Within ML-r2SCAN meta-GGA, RhAg6Ni2 (C2/m) is found to have a mean interband ε2 from 800 to 2500 nm of 46.

Within ML-r2SCAN shifted to the HSE06 gap, Sr2NiO5(OH) (Cm, #8) is found to have an onset of direct absorption at 1 per μm of 2.3 eV.

Within ML-r2SCAN meta-GGA, CaRh6AlP3 (P-6m2, #187) is found to have a highest plasma frequency of 3.3 eV.

Nb3Al4Ni3W (P3) was studied in ML-r2SCAN meta-GGA, where its elastic constant (C13) equals 115 GPa.

Within ML-r2SCAN meta-GGA, RbK2Rh3F12 (R-3m) is found to have a volume of 16 Å³/atom.

Tl3Pu(BO3)4 (C2, #5) was studied in ML-r2SCAN shifted to the HSE06 gap, where its onset of direct absorption at 1 per μm equals 2.7 eV.

In4SiP3 (P63/mmc, #194) was studied in ML-r2SCAN meta-GGA, where its cohesive energy equals 3.1 eV/atom.

Within ML-r2SCAN+U, BaMn2Sm4O11 (C2) (remark: 4f moments left out) is found to have a lead of parallel spins over the best other order of -4 meV per magnetic atom.